Rough figures, taken from calculations and perturbed at random.

For the junction between AlAs and Al0.375Ga0.625As0.5P0.5, pseudomorphic on GaAs(001), approximate HSE06+SOC gives the band offset CBM(second layer) − CBM(first layer) as -0.2 eV.
When the junction between MgZnO (Mg content 31.25%) and MgZnO (Mg content 12.5%), pseudomorphic on GaN(0001) is treated with approximate HSE06+SOC, the band offset CBM(second layer) − CBM(first layer) is -0.27 eV.
Note on β-In0.25Ga1.75O3/β-Al0.5In0.25Ga1.25O3 on β-Ga2O3(001): band offset CBM(second layer) − CBM(first layer) with approximate dielectric-dependent hybrid+SOC is 0.3 eV.
Our approximate HSE06+SOC estimate of the band offset CBM(second layer) − CBM(first layer) for the junction between ZnMgS (Zn content 50%) and ZnMgS (Zn content 68.75%), pseudomorphic on GaAs(001) is about -0.1 eV.
This section concerns the junction between In0.125Al0.25Ga0.625Sb and In0.4375Al0.4375Ga0.125As0.375Sb0.625, pseudomorphic on InAs(110), whose band offset CBM(second layer) − CBM(first layer) in approximate HSE06+SOC is -0.25 eV.
Modelling the junction between Sr0.5Pb0.5TiO3 and La0.5Bi0.5ScO3, pseudomorphic on Sr0.5Pb0.5TiO3(001) (remark: this method failed a lab check: barrier for electrons) with approximate dielectric-dependent hybrid+SOC, one finds that the band offset CBM(second layer) − CBM(first layer) is about 1.07 eV.
Using approximate HSE06+SOC, we find that the band offset CBM(second layer) − CBM(first layer) for the junction between GaAsP (P content 68.75%) and AlAsP (P content 12.5%), pseudomorphic on In0.375Ga0.625P(001) is about -0.19 eV.
Within approximate HSE06+SOC, the band offset CBM(second layer) − CBM(first layer) for the junction between In0.4375Al0.5625As0.625Sb0.375 and InGaSb (In content 43.75%), pseudomorphic on Al0.5Ga0.5Sb(001) comes to about -0.2 eV.
The value we adopt for the approximate HSE06+SOC band offset CBM(second layer) − CBM(first layer) of the junction between InGaP (In content 68.75%) and GaAsP (P content 6.25%), pseudomorphic on GaAs(001) is 0.1 eV.
With approximate HSE06+SOC, the band offset CBM(second layer) − CBM(first layer) for the junction between GaAs and InAlP (In content 50%), pseudomorphic on GaAs(110) is about 0.20 eV.
For the band offset CBM(second layer) − CBM(first layer) for In0.5625Ga0.4375As0.1875Sb0.8125/InAs0.5625Sb0.4375 on In0.375Ga0.625Sb(001) (remark: a layer has next to no gap), the approximate HSE06+SOC value is about -0.4 eV.
System: the junction between Hg0.25Zn0.75Se0.625Te0.375 and Hg0.125Zn0.875S0.4375Te0.5625, pseudomorphic on InP(110); functional: approximate HSE06+SOC; band offset CBM(second layer) − CBM(first layer): 0.26 eV.
